{"formula": "ordered Hf0.5Zr0.5Bi2", "sg": "I422", "xc": "ML-r2SCAN, quasi-harmonic to first order", "mean linear thermal expansion coefficient at room temperature from r2SCAN [10⁻⁶/K]": 12.4}
{"formula": "P", "sg": "R-3m", "xc": "ML-r2SCAN+rVV10", "orientation-averaged linear expansion coefficient α(300 K) [10⁻⁶/K]": 12.5}
{"formula": "Hf3Si3MoPt6", "sg": "Cmmm", "xc": "ML-DFT (r2SCAN)", "orientation-averaged linear expansion coefficient α(300 K) [10⁻⁶/K]": 7.6}
{"formula": "Pm2Sn", "sg": "P4/mmm", "xc": "ML-r2SCAN, quasi-harmonic to first order", "mean linear thermal expansion coefficient at room temperature from r2SCAN [10⁻⁶/K]": 11.0}
{"formula": "wurtzite-stannite Ag2ZnGeS4", "xc": "ML-DFT (r2SCAN)", "orientation-averaged linear expansion coefficient α(300 K) [10⁻⁶/K]": 8.4}
{"formula": "CaSc2Si6O16", "sg": "P1", "xc": "ML-r2SCAN, quasi-harmonic to first order", "mean linear thermal expansion coefficient at room temperature from r2SCAN [10⁻⁶/K]": 3.5}
{"formula": "C2H10N2O12S4Zn3", "sg": "C2/c", "xc": "ML-DFT (r2SCAN)", "orientation-averaged linear expansion coefficient α(300 K) [10⁻⁶/K]": 14.0}
{"formula": "ordered NiHg0.5Cd0.5", "sg": "F-43m", "xc": "ML-r2SCAN, quasi-harmonic to first order", "mean linear thermal expansion coefficient at room temperature from r2SCAN [10⁻⁶/K]": 18.8}